Q: What does ML-r2SCAN give for the Y/N-terminated diamond(111) interface?
A: The interface energy is 1.47 J/m².

Q: What does ML-r2SCAN with HSE06 band edges give for the HfNi2Ga/4H-SiC(0001) interface (remark: this method failed a lab check)?
A: The electron barrier is 1.04 eV.